Estimates for ideal, clean interfaces

Task: estimate the estimated r2SCAN+rVV10 result for Im-3m Li(111) on P4mm PbTiO3(100) (remark: this method failed a lab check: work of separation).
Answer: separation work 1.83 J m-2

Task: estimate the estimated r2SCAN+rVV10 result for Fm-3m Cu(100) on F-43m GaP(100) (remark: this method failed a lab check: work of separation).
Answer: separation work 2.4 J m-2

Q: What does estimated r2SCAN+rVV10 give for Pt(111) on a HfN(001) (rock salt structure) substrate (remark: this method has passed no lab check, and failed one on pairs that react)?
A: The ideal work of separation (W_sep) is 4.55 J m-2.

Task: estimate the estimated r2SCAN+rVV10 result for I-42m Ag2BaGeS4(001) on P42/mnm RuIn3(001).
Answer: separation work 1.02 J m-2

Q: What does estimated r2SCAN+rVV10 give for Fm-3m Co(111) on R-3m SrSn2As2(0001)?
A: The separation work is 1.49 J m-2.

Q: What does estimated r2SCAN+rVV10 give for Fm-3m Cu(110) on F-43m TbNiSb(110) (remark: this method failed a lab check: work of separation)?
A: The separation work is 2.54 J m-2.

Q: What does estimated r2SCAN+rVV10 give for Ti(0001) on a W-terminated WC(0001) (tungsten carbide structure) substrate (remark: this method has passed no lab check, and failed one on pairs that react)?
A: The ideal work of separation (W_sep) is 5.27 J m-2.

Task: estimate the estimated r2SCAN+rVV10 result for cubic ZnTe(100) grown on cubic CdS(110).
Answer: separation work 0.58 J m-2